Crystal  Symmetry  Functional  Absorption of a small sphere in water (700 to 1350 nm) [μm²/μm³]
ScTi2Si6  P6/mmm, no. 191  ML-r2SCAN  4.5
Mo2CrTi5  P21212, no. 18  ML-r2SCAN  4.1
Pd5Sb2Bi  I4/mmm, no. 139  ML-r2SCAN  4.0
Mn7Nb8Si13Ni3Sb3  P3m1, no. 156  ML-r2SCAN  4.4
AuZrSrBa2  P4/mmm, no. 123  ML-r2SCAN  7.5
Ca5Fe2GePt6Rh3  P21/m, no. 11  ML-r2SCAN  4.5
Al6PtTb2Si4  C2, no. 5  ML-r2SCAN  4.4
CoCu3La3  Cmcm, no. 63  ML-r2SCAN  4.3
Sn2AuZr3  P4/mmm, no. 123  ML-r2SCAN  6.5
Pt2PdCoLa6  R3, no. 146  ML-r2SCAN  5.5
Ag2In2YGe2  R-3m, no. 166  ML-r2SCAN  3.9
Sc2NiCuN  P4/mmm  ML-r2SCAN  9
Bi4Pt3Sr2  I4/mmm, no. 139  ML-r²SCAN+rVV10  5.8
Co2Ac2Ba  R3, no. 146  ML-r2SCAN  4.8
Zr5AuSb3  P63/mcm  ML-r2SCAN  5.1
Zn2Ru3Hf  P-3m1, no. 164  ML-r2SCAN  6.0
Sc3Cu2Hf3  P-62m, no. 189  ML-r2SCAN  5.0
AuRhSc2  Amm2, no. 38  ML-r2SCAN  5.9
Ce3Ga  Pm-3m  ML-r2SCAN  3.2
Mo8Co2Ta  C2/m, no. 12  ML-r2SCAN  2.9
Pd2IrCa8  C2/m, no. 12  ML-r2SCAN  7.2
Rh3In2Au6  C2/m  ML-r2SCAN  5.0
SnInCu8Y2  P-4m2, no. 115  ML-r2SCAN  4.3
Sn4SrBa  C2221, no. 20  ML-r2SCAN  3.1